Surrogate-model predictions

We ran ML-predicted r2SCAN+rVV10 on hexagonal BaAgP(0001)/hexagonal Na<sub>3</sub>Sb(0001) and found that its work of separation (WoS) is 1 J/m2.

When P4/mbm KAlF4(001) on Fm-3m MgS(100) is calculated with ML-predicted r2SCAN+rVV10, the work of separation (WoS) is 0.19 J/m2.